According to ML-r2SCAN meta-GGA, ScCo4Sn3 (P-4m2) has an interband ε2 (1.25 eV) of 21.4. At the ML-r2SCAN meta-GGA level, NbVCP (P63mc, No. 186) shows an interband ε2 (1.25 eV) of 32.4. At the ML-r2SCAN+rVV10 level, Ba2Ca4Zr6Ge3Sb3 (P4mm) shows an interband ε2 (1.25 eV) of 13.8. At the ML-r2SCAN meta-GGA level, La2CuNi4Ga3 (P-4m2) shows an interband ε2 (1.25 eV) of 25.2. At the ML-r2SCAN meta-GGA level, Y3Hf3InHN4 (P63/mmc, No. 194) shows an interband ε2 (1.25 eV) of 24.5. At the ML-r2SCAN meta-GGA level, Mg2Rh3Sn2 (R3m, No. 160) shows an interband ε2 (1.25 eV) of 22.8. At the ML-r2SCAN meta-GGA level, W2RhPt3Si4 (P-4m2, No. 115) shows an interband ε2 (1.25 eV) of 21.9. At the ML-r2SCAN meta-GGA level, Y2Ni8Sb (Amm2, No. 38) shows an interband ε2 (1.25 eV) of 36.9. At the ML-r2SCAN meta-GGA level, ordered Hf0.25Zr0.75N (Cmmm, No. 65) shows an interband ε2 (1.25 eV) of 2.57. According to ML-r2SCAN meta-GGA, Zr4Ge2CN (Ibam, No. 72) has an interband ε2 (1.25 eV) of 20.7. At the ML-r2SCAN meta-GGA level, La2InAl2 (Cmmm, No. 65) shows an interband ε2 (1.25 eV) of 31.4. At the ML-r2SCAN meta-GGA level, Zr2Ni5GaB2 (P4/mbm, No. 127) shows an interband ε2 (1.25 eV) of 21.3. According to ML-r2SCAN meta-GGA, Ni3PtAl2 (Cmmm) has an interband ε2 (1.25 eV) of 36.4. At the ML-r2SCAN meta-GGA level, Ca5ScAl2Ni9Ge6 (Pmm2, No. 25) shows an interband ε2 (1.25 eV) of 22.8. At the ML-r2SCAN meta-GGA level, La6ZrZn12Pt3W2 (Amm2) shows an interband ε2 (1.25 eV) of 32.8. At the ML-r2SCAN meta-GGA level, NbAl5Ni5Au2 (P4/nmm, No. 129) shows an interband ε2 (1.25 eV) of 22.5. According to ML-r2SCAN meta-GGA, La2Ag3ZnGa4 (P-4m2) has an interband ε2 (1.25 eV) of 20.2. At the ML-r2SCAN meta-GGA level, Ca4AlGe3 (Pmm2, No. 25) shows an interband ε2 (1.25 eV) of 9.7. According to ML-r2SCAN meta-GGA, Sr2PtCuAl4 (Amm2, No. 38) has an interband ε2 (1.25 eV) of 19.4. According to ML-r2SCAN meta-GGA, Ni5Cd (Cmmm, No. 65) has an interband ε2 (1.25 eV) of 32.4. According to ML-r2SCAN meta-GGA, CePdGa6 (P4/mmm, No. 123) has an interband ε2 (1.25 eV) of 31.2. According to ML-r2SCAN meta-GGA, CaLa5N6 (C2/m, No. 12) has an interband ε2 (1.25 eV) of 2.53. According to ML-r2SCAN meta-GGA, Ti13Fe2 (P-1) has an interband ε2 (1.25 eV) of 34.8. According to ML-r2SCAN meta-GGA, NiZn2 (I4/mcm, No. 140) has an interband ε2 (1.25 eV) of 20.5.